Approximate values from a learned model (not simulated directly):

With ML-r2SCAN+rVV10, we obtain for CdIn2Te3 in P-3m1, no. 164 a modulus of rigidity of 19.5 GPa.
With ML-DFT (r2SCAN), we obtain for Gd6S4Sn in P-43m, no. 215 a modulus of rigidity of 36.8 GPa.
Calculations on In0.625Ga0.375P/AlAs0.6875Sb0.3125 on InP(001) with ML-HSE06 with spin–orbit coupling (remark: this method failed a lab check) yield a band offset VBM(In0.625Ga0.375P) − VBM(AlAs0.6875Sb0.3125) of -0.20 eV.
Calculations on a Si0.25Ge0.65625Sn0.09375/GaAs0.3125P0.6875 heterostructure, (110) orientation, at the in-plane lattice constant of GaAs with ML-HSE06 with spin–orbit coupling (remark: this method failed a lab check) yield a band offset CBM(GaAs0.3125P0.6875) − CBM(Si0.25Ge0.65625Sn0.09375) of 0.26 eV.
With ML-DFT (r2SCAN), we obtain for the N_Sm + Sm_N antisite pair in Ba7Mg4N12Sm4Sr in P21/c, no. 14 (charge: 0) a ΔE for site exchange of a nearby atom pair of 5.78 eV.
Calculations on the Al_As + As_Al antisite pair in Al2As4Sr3 in C2/m, no. 12 (charge: 0) with ML-DFT (r2SCAN) yield a ΔE for site exchange of a nearby atom pair of 2.80 eV.
Calculations on amorphous Si31Mg3.4O65.5 with an ML model of a learned potential yield a density of 2.23 g/cm^3.
With ML-DFT (r2SCAN), we obtain for BaRhIn2 in Cmcm a resistivity ρ at 300 K of 32.8 uOhm cm.
Calculations on C2H18MnN2O12W2 in P-1, no. 2 with ML-hybrid DFT (HSE06) yield a predicted E_g of 4.08 eV.
Calculations on TiRh3/4H-SiC(000-1) with ML-DFT (r2SCAN) yield an interface energy of 0.76 J/m2.
Calculations on migration of the O vacancy in CuLuO2 in P63/mmc, no. 194 (ion charge: -2, path: the easiest) with ML-HSE06 on a learned potential's paths yield an E_m of 1.49 eV.
With ML-DFT (r2SCAN), we obtain for amorphous Si–Zr–Te–Y–O–N (30.2 at.% Si, 3.1 at.% Zr, 3.1 at.% Te, 2.7 at.% Y, 27.9 at.% O and 32.8 at.% N) (remark: a learned potential made the glass) a static dielectric constant ε_0 of 9.5.
With ML-DFT (r2SCAN), we obtain for the interface between Pd3Al and SiO2 (remark: a learned potential made the glass; this method failed a lab check) an effective metal work function of 4.51 eV.
Calculations on a Se-on-Fe antisite defect in Fe2Se3 in C2/c, no. 15 with ML-hybrid DFT (HSE06) (remark: further charges may be stable) yield an ε(+1/0) − E_v of 0.49 eV.
Calculations on tetragonal LiOH(001) covered by α-BaCu2S2(100) with ML-r2SCAN+rVV10 (remark: this method failed a lab check) yield a work of interfacial separation of 0.60 J/m2.
Calculations on the (001) face of AgCdInSe3 in C2221, no. 20 with ML-DFT (r2SCAN) yield a surface energy of 0.38 J/m2.
With ML-DFT (r2SCAN), we obtain for the a-SiO2/a-HfO2 heterostructure with a ternary oxide interlayer of 75 cation% Lu and 25 cation% Ra (remark: a learned potential made the glass; this method failed a lab check; the HfO2 is largely crystalline) a threshold voltage shift ΔV_th of -0.492 V.
Calculations on Pd(111) in contact with Ca-terminated CaZrO3(010) (orthorhombic perovskite type) with ML-r2SCAN+rVV10 with HSE06 band edges yield an n-type Schottky barrier height of 2.70 eV.
With ML-DFT (r2SCAN), we obtain for C2GdKO6 in Pmc21, no. 26 an optical dielectric constant calculated with r2SCAN of 2.75.
With ML-r2SCAN+U, we obtain for SrMn2FeGe2O9 in R-3m (remark: without LO-TO splitting) an ω_max(Γ) of 811 cm⁻¹.
With ML-r2SCAN with HSE06 band edges, we obtain for Mn on Ca's site in Ca12ZnCd3S16 in P-43m (remark: further charges may be stable) an ε(0/−1) − E_v of 3.62 eV.
Calculations on an In0.125Ga0.875Sb/Al0.25Ga0.75Sb heterostructure, (110) orientation, at the in-plane lattice constant of GaSb with ML-HSE06 with spin–orbit coupling (remark: this method failed a lab check) yield a band offset CBM(Al0.25Ga0.75Sb) − CBM(In0.125Ga0.875Sb) of 0.26 eV.
Calculations on InP/Al0.25Ga0.75P on GaAs(001) with ML-HSE06 with spin–orbit coupling (remark: this method failed a lab check) yield a band offset CBM(Al0.25Ga0.75P) − CBM(InP) of 0.15 eV.
Calculations on Cl15CrCu3K5Na in I4mm, no. 107 with ML-r2SCAN+U+rVV10 and HSE06 yield an ε(0) of 7.7.
Calculations on amorphous SbSeS (atomic ratio Sb:Se:S = 22:38:40) with ML-r2SCAN+rVV10 (remark: a learned potential made the glass) yield a density of 4.03 g/cm^3.
With ML-DFT (r2SCAN), we obtain for the interface between WZr and Al2O3, with 7 interfacial O atoms per nm² (remark: a learned potential made the glass; this method failed a lab check) an effective metal work function of 3.72 eV.
With ML-HSE06 with spin–orbit coupling, we obtain for an AlAs0.5625Sb0.4375/In0.625Ga0.375As heterostructure, (001) orientation, at the in-plane lattice constant of In0.625Al0.375As (remark: this method failed a lab check) a band offset VBM(AlAs0.5625Sb0.4375) − VBM(In0.625Ga0.375As) of -0.08 eV.
With ML-DFT (r2SCAN), we obtain for amorphous MoTiNi (atomic ratio Mo:Ti:Ni = 54:39:7) (remark: a learned potential made the glass) a formation energy of 0.12 eV per atom.
With ML-DFT (r2SCAN), we obtain for As16S15Sb2Si15 in P1, no. 1 (remark: without LO-TO splitting) an ω_max(Γ) of 561 cm⁻¹.
With ML-DFT (r2SCAN), we obtain for MgAg/AlN(000-1) an interface energy of 1.72 J/m2.
Calculations on the (211) face of MgO6Tl2W in Fm-3m, no. 225 (from the bulk band edges) with ML-DFT (r2SCAN) yield a VBM depth below vacuum of 6.17 eV.
Calculations on IrLa8Pt3Te4 in R-3m, no. 166 with ML-r2SCAN+rVV10 yield a predicted E_g of 0.00 eV.